# A fitted model's guesses for real and hypothetical materials

Compound	Space group	Case	Method	Remark	Result
BaIn2O4	P2_1/c	interstitial hydrogen (H_i)	ML-HSE06 hybrid DFT	further charges may be stable	transition level ε(+1/0) measured from the VBM 2.69 eV
rhombohedral Y2C(0001)/orthorhombic Ba3P4(010)	-	-	ML-r2SCAN+rVV10	this method failed a lab check	work of separation (WoS) 1.41 J/m2
Ra14Br7N7ClF3	P2_1	-	ML-r2SCAN+rVV10	-	hole effective mass m_p* 7.4 m_0
LiCuGaF6	P321	-	ML-r2SCAN+rVV10	-	direction-averaged phonon thermal conductivity of the isotopically pure crystal at 300 K from the Boltzmann transport equation with r2SCAN 3.03 W m⁻¹ K⁻¹
Sr4In2S5	R-3m	at 300 K	ML-r2SCAN meta-GGA	-	lattice contribution to thermal conductivity in the isotopically pure limit 2.03 W m⁻¹ K⁻¹
film of crystalline Cr3Nb on a-HfO2	-	-	ML-r2SCAN meta-GGA	a learned potential made the glass	unrelaxed W_sep 3.26 J/m2
(31-1)-oriented Na2Mg3H8 surface	C2/m	-	ML-r2SCAN meta-GGA	-	ionisation energy 5.52 eV
ThZr4Ti2TcS16	C2/m	-	ML-HSE06 hybrid DFT	-	predicted bandgap energy 1.28 eV
Ag2CdGeTe4	I-4	-	ML-r2SCAN+rVV10	without LO-TO splitting	ω_max(Γ) 210 cm⁻¹
NaCa4SiS4	Pban	(010) surface	ML-r2SCAN+rVV10	-	surface energy σ 0.53 J/m2
film of Sr3Ni on a-ZrO2	-	-	ML-r2SCAN meta-GGA	a learned potential made the glass	unrelaxed W_sep 2.85 J/m2
NaSbBr4	P2/c	-	ML-r2SCAN+rVV10	-	predicted bandgap energy 2.70 eV
glassy yttrium silicon magnesium oxide (Si/(Y+Si+Mg) = 0.27, Mg/(Y+Si+Mg) = 0.15)	-	-	ML-r2SCAN+rVV10	a learned potential made the glass	E_form -3.52 eV atom⁻¹
tetragonal Ga2AsP(001) [zincblende (100)]/orthorhombic Sr2Nb2O7(010)	-	-	ML-r2SCAN+rVV10	this method failed a lab check	work of separation (WoS) 0.79 J/m2
interface of In0.4375Al0.5625As0.625P0.375 with AlSb0.25As0.75, coherently strained to (001)-oriented GaAs	-	-	ML-HSE06+SOC	this method failed a lab check	E_v(In0.4375Al0.5625As0.625P0.375) - E_v(AlAs0.75Sb0.25) -0.32 eV
hexagonal Hf(0001)/hexagonal WSe2(0001)	-	-	ML-r2SCAN+rVV10	this method failed a lab check	work of separation (WoS) 1.45 J/m2
amorphous SiO2/HfO2 with an oxide layer of Sn, at 3.6×10¹⁴ cations/cm²	-	-	ML-r2SCAN meta-GGA	a learned potential made the glass; this method failed a lab check; the HfO2 is largely crystalline	threshold voltage shift -0.016 V
K2TiSi3O9·H2O	P2_12_12_1	-	ML-r2SCAN meta-GGA	-	direction-averaged phonon thermal conductivity of the isotopically pure crystal at 300 K from the Boltzmann transport equation with r2SCAN 1.32 W m⁻¹ K⁻¹
O2RhIn8	P4/mmm	neutral oxygen monovacancy (V_O), O-rich	ML-r2SCAN meta-GGA	-	E_f 2.92 eV
CuGaAl2S5	C2	sulfur monovacancy (V_S), in the growth that favours it most	ML-r2SCAN+rVV10 with HSE06 band edges	further charges may be stable	defect formation energy E^f for a mid-gap Fermi level 1.89 eV
glassy IGTO (In:Sn:Ga = 48:34:18)	-	-	ML-r2SCAN+rVV10	a learned potential made the glass	mass density 6.55 g/cc
Li2Se5O16	C2/c	-	ML-r2SCAN meta-GGA	-	formation enthalpy -0.81 eV atom⁻¹
dysprosium pyrosilicate	P-1	Dy and Si on each other's sites, charge: 0	ML-r2SCAN meta-GGA	-	energy cost of swapping two nearby atoms 4.23 eV
Zn3Ga2Si6O18	C2	-	ML-r2SCAN meta-GGA	-	modulus of elasticity in shear 44.3 GPa
(110)-oriented BaAgSn2S6 surface	C2/c	-	ML-r2SCAN+rVV10	-	surface energy σ 0.40 J/m2
triclinic Nb2Se9(001)/mullite-type Bi2Al4O9(010)	-	-	ML-r2SCAN+rVV10	this method failed a lab check	work of separation (WoS) 0.27 J/m2
interface between Sn(100) and Na2O(111) (antifluorite type)	-	-	ML-r2SCAN+rVV10 with HSE06 band edges	-	electron barrier height 2.13 eV
BiInS2	Fd-3m	-	ML-r2SCAN+rVV10	-	bulk modulus B 56 GPa
orthorhombic BaPd(010)/cubic SnSe(100)	-	-	ML-r2SCAN+rVV10 with HSE06 band edges	this method failed a lab check	electron barrier height -0.02 eV
body-centered cubic V(100)/cubic Mg2Ge(111)	-	-	ML-r2SCAN+rVV10 with HSE06 band edges	this method failed a lab check	electron barrier height -0.07 eV
SnTe4	I41/a	(001) surface	ML-r2SCAN meta-GGA	-	electron work function 4.74 eV
YTi4Ru5	P4/mmm	-	ML-r2SCAN meta-GGA	-	predicted bandgap energy 0.00 eV